Machine-learning estimates, not calculations

Si, Re_Si with a neighbouring V_Si [0], diamond-cubic by ML-HSE06 -> migration barrier 2.23 eV
beta-Ga2O3 in C2/m, P replacing a Ga atom paired with a Cl interstitial by estimated HSE06 -> binding energy (positive if they attract) (P_Ga(0) + Cl_i(0) → P_Ga–Cl_i(0)) 1.22 eV
wurtzite AlN, C on N's site next to P on Al's site by ML-estimated HSE06 (remark: shallow levels aren't counted) -> thermodynamic charge transition level (+1/-1) from the valence band 4.61 eV
bulk 2H-WSe2, F at an interstitial site and In at a site normally held by W on neighbouring sites by ML-predicted HSE06 (remark: shallow levels aren't counted) -> thermodynamic charge transition level (-1/-2) from the valence band 0.62 eV
orthorhombic Si2N2O, interstitial P atom with charge +3 by ML-estimated r2SCAN -> hopping barrier for long-range diffusion 1.37 eV
hafnon (HfSiO4), Ba on Si's site next to La on Hf's site by estimated HSE06 -> fixed-charge binding energy for Ba_Si(0) + La_Hf(-1) → Ba_Si–La_Hf(-1) 0.54 eV
TiO2 in I41/amd, migration of interstitial F, anatase, charge +1 by estimated HSE06 -> hopping barrier for long-range diffusion 2.04 eV
alpha-quartz SiO2 in P3221, nearest-neighbor pair of selenium substituting for oxygen and a C_Si substitution by surrogate HSE06 -> Fermi-level-dependent binding energy at the conduction band's bottom 2.1 eV
diamond, Si on C's site next to interstitial Cl by estimated HSE06 (remark: shallow levels aren't counted) -> E(+1/0) − E_VBM 2.98 eV
β-Si3N4, S at a N site next to a Ti_Si substitution by estimated HSE06 -> fixed-charge binding energy for S_N(+1) + Ti_Si(0) → S_N–Ti_Si(+1) 0.27 eV
wurtzite ZnO, Ti substituting for Zn beside Ag on the Zn site by ML-HSE06 -> binding energy (positive if they attract) (Fermi level at mid-gap) 1.11 eV
GaAs in F-43m, 0 state of interstitial Pd, zinc-blende by estimated r2SCAN -> migration barrier 0.32 eV
θ-Al2O3 in C2/m, Ti_Al substitutional defect and Si occupying one Al site side by side by estimated HSE06 (remark: shallow levels aren't counted) -> position of the 0/-1 level above the VBM 6.47 eV
Y3Al5O12 in Ia-3d, S migration by the vacancy mechanism, garnet, on O's site, paired with a vacancy of O, charge 0 by ML-estimated r2SCAN -> long-range migration barrier 3.66 eV
monoclinic HfO2, interstitial potassium beside substitutional beryllium on the hafnium sublattice by ML-HSE06 (remark: shallow levels aren't counted) -> thermodynamic +1/-1 level above the valence band 1.21 eV
diamond-cubic Ge, single O interstitial as a nearest neighbour of one Ga atom in place of a host Ge atom by ML-predicted HSE06 -> energy lowering upon pairing, Ga_Ge(-1) + O_i(0) → Ga_Ge–O_i(-1) 0.12 eV
zinc-blende InP in F-43m, 1NN complex of a single In vacancy with K at an interstitial site by ML-HSE06 -> binding energy (positive if they attract) (between neutral defects) 1.6 eV
rutile GeO2, B on Ge's site next to Si on Ge's site by ML-predicted HSE06 -> binding energy for B_Ge(-1) + Si_Ge(0) → B_Ge–Si_Ge(-1) 0.07 eV
periclase (MgO), S_O-Sc_Mg complex by ML-estimated HSE06 (remark: shallow levels aren't counted) -> charge transition level (0/-1) below the conduction band minimum 0.23 eV
monoclinic ZrO2 in P21/c, Ca_Zr-Mn_i pair by surrogate HSE06 -> binding energy (positive if they attract) (Fermi level at the conduction band's bottom) -0.08 eV
rhombohedral LaAlO3, substitutional Si on the Al site and an interstitial N atom on neighbouring sites by estimated HSE06 -> binding energy at E_F = the conduction band's bottom 0.44 eV
cubic Y2O3 in Ia-3, Lu on Y's site next to Sn on Y's site by ML-predicted HSE06 (remark: shallow levels aren't counted) -> depth of the -2/-3 level below the CBM 0.15 eV
bixbyite Sc2O3, Nb on Sc's site next to interstitial Na by ML-predicted HSE06 -> binding energy (positive if they attract) (between neutral defects) 0.69 eV
zinc-blende GaSb, Mg substituting for Ga paired with Ti in place of one Ga atom by ML-HSE06 -> binding energy (positive if they attract) (Mg_Ga(-1) + Ti_Ga(+1) → Mg_Ga–Ti_Ga(0)) 0.24 eV
4H-SiC in P63mc, Co_i-F_i pair by ML-HSE06 -> binding energy of the pair in charge state +2 0.41 eV
wurtzite GaN, one Hf atom in place of a host Ga atom and the N_i defect on neighbouring sites by estimated HSE06 -> fixed-charge binding energy for Hf_Ga(+1) + N_i(-1) → Hf_Ga–N_i(0) 1.47 eV
SiGe, ordered as zinc blende (the real alloy is random), Si at a Ge site beside substitutional N on the Si sublattice by estimated HSE06 -> E_B (neutral) 0.82 eV
CuAu-type InGaAs2, Mg on the In sublattice directly beside an interstitial H atom, an ordered alloy by ML-predicted HSE06 -> binding energy for all-neutral constituents 1.17 eV
ZrN in Fm-3m, Se migration by the vacancy mechanism, rock-salt, on Zr's site, paired with a vacancy of Zr by surrogate r2SCAN -> diffusion barrier 3.58 eV
crystalline InGaZnO4, with Ga and Zn ordered in rows, Lu on Ga's site next to a vacancy of O by ML-estimated HSE06 (remark: shallow levels aren't counted) -> thermodynamic charge transition level (+2/0) from the valence band 2.59 eV
tetragonal SrTiO3 in I4/mcm, interstitial cobalt beside aluminum substituting for titanium by ML-estimated HSE06 (remark: shallow levels aren't counted) -> E(+3/+2) − E_VBM 0.41 eV
HfZrO4 in Pc, N_O-V_Zr complex, an ordered alloy by surrogate HSE06 -> binding energy, neutral complex from neutral partners 4.79 eV